A fitted model's guesses for known or invented materials

(010) double perovskite TaFeCa2O6 surface
functional: ML-DFT (r2SCAN)
ionization potential: 5.87 eV

(101) Ga2CuPN4 surface in I-42m, tetragonal
functional: ML-r2SCAN+rVV10
ionization potential: 5.04 eV

(001) copper ferrite surface in Imma, orthorhombic
functional: ML-r2SCAN+U
ionization potential: 6.34 eV

Pb2Bi2S5 in Pnma, (100) surface
functional: ML-DFT (r2SCAN)
ionization potential: 5.43 eV

(103) ScSbO4 surface in C2/m, monoclinic
functional: ML-r2SCAN+U+rVV10
ionization potential: 7.26 eV

(11-20) Ga3NaSi2N6 surface in P31m, trigonal
functional: ML-DFT (r2SCAN)
ionization potential: 4.98 eV

(120) Al3BaLiN4 surface in P42/m, tetragonal
functional: ML-r2SCAN+rVV10
ionization potential: 2.80 eV

(10-12) ordered Rb0.125Na0.375Li0.5O surface in P-3m1, trigonal
functional: ML-DFT (r2SCAN)
ionization potential: 2.77 eV

(010) ordered Zr0.5Ti0.5O2 surface in Cmcm, orthorhombic
functional: ML-DFT (r2SCAN)
ionization potential: 8.10 eV

(010) ordered Tl2Te1.5Se1.5 surface in Cmc21, orthorhombic
functional: ML-r2SCAN+rVV10
ionization potential: 4.44 eV

(001) Sn3Sr4O10 surface in I4/mmm, tetragonal
functional: ML-DFT (r2SCAN)
ionization potential: 4.57 eV

ErHTe in P-6m2, (11-22) surface
functional: ML-DFT (r2SCAN)
remark: 4f levels left out
ionization potential: 4.69 eV

(001) HfGeSe3 surface in Pnma, orthorhombic
functional: ML-r2SCAN+rVV10
ionization potential: 5.41 eV

(011) copper orthoborate surface in P-1, triclinic
functional: ML-r2SCAN+rVV10
ionization potential: 6.00 eV

(310) ordered Sn0.5Ge0.5O2 surface in I41md, tetragonal
functional: ML-DFT (r2SCAN)
ionization potential: 7.76 eV

(001) C14H15NO surface in P-1, triclinic
functional: ML-r2SCAN+U+rVV10
ionization potential: 5.16 eV

Eu2FeSbS5 in Pnma, (011) surface
functional: ML-r2SCAN+rVV10
ionization potential: 4.09 eV

(10-14) NdNaS2 surface in R-3m, rhombohedral
functional: ML-r2SCAN+rVV10
remark: 4f levels left out
ionization potential: 5.26 eV

(201) AgRbCsAs surface in P21/m, monoclinic
functional: ML-r2SCAN+rVV10
ionization potential: 2.06 eV

(111) ErNaCs2F6 double perovskite surface
functional: ML-DFT (r2SCAN)
remark: 4f levels left out
ionization potential: 6.64 eV

(001) MoSr4O7 surface in P21, monoclinic
functional: ML-DFT (r2SCAN)
ionization potential: 3.65 eV

(010) GaSiCN surface in Pca21, orthorhombic
functional: ML-DFT (r2SCAN)
ionization potential: 5.45 eV

(11-20) InZn4AsTe4 surface in R3m, rhombohedral
functional: ML-r2SCAN+rVV10
ionization potential: 5.31 eV

CuCdAlTe3 in C2221, (010) surface
functional: ML-r2SCAN+rVV10
ionization potential: 5.03 eV